Machine-learning estimates, not calculations

Within surrogate HSE06, a defect pair of a vacancy on the Si sublattice and Li at an interstitial site in 4H-SiC is found to have a pairing energy (V(Si)²⁻ + Li(i)⁺ → (V(Si)-Li(i))⁻, energy released on pairing) of 3.35 eV.
Cd on Hf's site next to Lu on Hf's site in HfO2 [Pca21] was studied in ML-predicted HSE06, where its pairing energy (Cd(Hf)⁺ + Lu(Hf)⁰ → (Cd(Hf)-Lu(Hf))⁺, energy released on pairing) equals 0.76 eV.
Within ML-predicted HSE06, a defect pair of substitutional Nb on the Ga site and a vacancy on the Ga sublattice in GaN is found to have a pairing energy (Nb(Ga)²⁺ + V(Ga)⁻ → (Nb(Ga)-V(Ga))⁺, energy released on pairing) of 1.98 eV.
Within surrogate HSE06, Fe on In's site next to Y on Zn's site in InGaZnO4 [P2/m] (an ordered alloy) is found to have a pairing energy (Fe(In)⁻ + Y(Zn)⁺ → (Fe(In)-Y(Zn))⁰, energy released on pairing) of 0.52 eV.
C on O's site next to Se on O's site in beta-Ga2O3 [C2/m] was studied in ML-predicted HSE06, where its pairing energy (C(O)²⁺ + Se(O)⁰ → (C(O)-Se(O))²⁺, energy released on pairing) equals 0.67 eV.